Estimated by a model fitted to DFT

Ca(110) (Fm-3m)/CaSnO₃(10-14) (R-3) junction by ML-predicted r2SCAN+rVV10 (remark: this method failed a lab check: work of separation) => interfacial work of separation 2.3 J/m^2